Rough figures, taken from calculations and perturbed at random

zinc-blende AlAs, sulfur hopping between interstitial positions, q=0 | approximate r²SCAN | migration barrier for 3D diffusion: 0.93 eV